# Approximate values from a learned model for real and hypothetical materials (not first-principles results)

ML-DFT-HSE06 run on Mn4Ni2Mo3O15 (space group R3) finished: predicted band gap Eg = 2.74 eV